Values estimated by a neural network for real and hypothetical materials (not calculations):

crystal  symmetry  functional  cohesive energy [eV per atom]
Li2Tl3InCl12  C2/m  ML-r2SCAN+rVV10  2.87
Ba3Ca15Ga6Bi19  Pbam  ML-r2SCAN+rVV10  3.32